# Estimates from a network trained on simulations for known or invented materials (not first-principles results)

Crystal; Space group; Functional; Result
C2CoU; No. 62; ML-DFT-r2SCAN; magnetization M 0.001 Bohr magnetons per atom
GeSTl2; No. 166; ML-r²SCAN+rVV10; absorptive part of the interband relative permittivity at 0.75 eV 7.7
Ga3Sc5; No. 193; ML-DFT-r2SCAN; C44 45.1 GPa
Fe2Cu8Zn; P3; ML-DFT-r2SCAN; absorptive part of the interband relative permittivity at 5 eV 6.34